Approximate values from a learned model for possibly hypothetical materials (not simulated directly).

crystal  space group  case  theory  result
Mn4GeBiPO10  P-1  at 300 K  ML-r2SCAN+U  κL (isotopically pure) 1.69 W/(m K)
K2LiAlF6  Fm-3m  at 300 K  ML-r²SCAN  κL (isotopically pure) 3.01 W/(m K)
rhombohedral HgMnO2  R-3m  -  ML-r²SCAN  mean κ_lat at 300 K with no phonon–isotope scattering (r2SCAN phonon BTE) 21.4 W/(m K)
Al2CS  R-3m  at 300 K  ML-r2SCAN+rVV10  κL (isotopically pure) 69 W/(m K)
triclinic Y2Ge6Se4S5  P1  -  ML-r²SCAN  mean κ_lat at 300 K with no phonon–isotope scattering (r2SCAN phonon BTE) 1.42 W/(m K)
tetragonal ScSr2O3Cl  P4/nmm  -  ML-r²SCAN  mean κ_lat at 300 K with no phonon–isotope scattering (r2SCAN phonon BTE) 2.75 W/(m K)
CsLaCdSe3  Cmcm  at 300 K  ML-r2SCAN+rVV10  κL (isotopically pure) 1.06 W/(m K)
K9Sc7HgGeS18  P-4  at 300 K  ML-r²SCAN  κL (isotopically pure) 0.84 W/(m K)
rhombohedral GaCdSbSe  R3m  at a temperature of 300 K  ML-r2SCAN+rVV10  κL (isotopically pure) 9.3 W/(m K)
monoclinic GeAs3H3S7  Cc  at a temperature of 300 K  ML-r2SCAN+rVV10  κL (isotopically pure) 0.91 W/(m K)
orthorhombic KB3Se5  P21212  at a temperature of 300 K  ML-r2SCAN+rVV10  κL (isotopically pure) 0.68 W/(m K)
AgFeSe2  I-42d  at 300 K  ML-r²SCAN  κL (isotopically pure) 0.90 W/(m K)
monoclinic BaNa2C2O6  P21  -  ML-r²SCAN  mean κ_lat at 300 K with no phonon–isotope scattering (r2SCAN phonon BTE) 0.92 W/(m K)
BaBiNbO6  P-31c  at 300 K  ML-r²SCAN  κL (isotopically pure) 2.61 W/(m K)
La6WO12  R-3  -  ML-r²SCAN  mean κ_lat at 300 K with no phonon–isotope scattering (r2SCAN phonon BTE) 3.5 W/(m K)
tetragonal PtSi2O6  P42/mnm  temperature: 300  ML-r²SCAN  mean κ_lat at 300 K with no phonon–isotope scattering (r2SCAN phonon BTE) 49 W/(m K)
orthorhombic SrBa3GeSe3F6  Pnma  -  ML-r²SCAN  mean κ_lat at 300 K with no phonon–isotope scattering (r2SCAN phonon BTE) 1.45 W/(m K)
monoclinic GeNbSbO6  P21  at a temperature of 300 K  ML-r²SCAN  κL (isotopically pure) 2.84 W/(m K)
Ba2Sc3Al4O13  Pc  -  ML-r²SCAN  mean κ_lat at 300 K with no phonon–isotope scattering (r2SCAN phonon BTE) 2.55 W/(m K)
orthorhombic MgCaNa2Sb2  Pmc21  at a temperature of 300 K  ML-r2SCAN+rVV10  κL (isotopically pure) 1.36 W/(m K)
trigonal Ga2Bi4Se9  P-3c1  -  ML-r2SCAN+rVV10  mean κ_lat at 300 K with no phonon–isotope scattering (r2SCAN phonon BTE) 0.63 W/(m K)
monoclinic HfNiLi2O4  P2/m  -  ML-r²SCAN  mean κ_lat at 300 K with no phonon–isotope scattering (r2SCAN phonon BTE) 4.2 W/(m K)
monoclinic Si6P3Ge  Pm  temperature: 300  ML-r2SCAN+rVV10  mean κ_lat at 300 K with no phonon–isotope scattering (r2SCAN phonon BTE) 30.8 W/(m K)
orthorhombic InCd2LiS4  Pmn21  -  ML-r²SCAN  mean κ_lat at 300 K with no phonon–isotope scattering (r2SCAN phonon BTE) 5.8 W/(m K)
rhombohedral ScFrPo2  R-3m  -  ML-r²SCAN  mean κ_lat at 300 K with no phonon–isotope scattering (r2SCAN phonon BTE) 1.46 W/(m K)
monoclinic BiYNdTb2S7  P21/c  at a temperature of 300 K  ML-r²SCAN  κL (isotopically pure) 1.41 W/(m K)
monoclinic SnTeO4  P21/c  -  ML-r²SCAN  mean κ_lat at 300 K with no phonon–isotope scattering (r2SCAN phonon BTE) 8.1 W/(m K)
Rb4UNp3S8  R-3m  at 300 K  ML-r2SCAN+rVV10  κL (isotopically pure) 3.4 W/(m K)
Mg5Zn10I6O36  R-3  at 300 K  ML-r2SCAN+U  κL (isotopically pure) 3.6 W/(m K)
RaSi6N8  Imm2  -  ML-r²SCAN  mean κ_lat at 300 K with no phonon–isotope scattering (r2SCAN phonon BTE) 25.1 W/(m K)
orthorhombic Sn3CaBa6P3  C2221  temperature: 300  ML-r2SCAN+rVV10  mean κ_lat at 300 K with no phonon–isotope scattering (r2SCAN phonon BTE) 0.79 W/(m K)
tetragonal SnCdBeGeP4  I-4  temperature: 300  ML-r²SCAN  mean κ_lat at 300 K with no phonon–isotope scattering (r2SCAN phonon BTE) 20.5 W/(m K)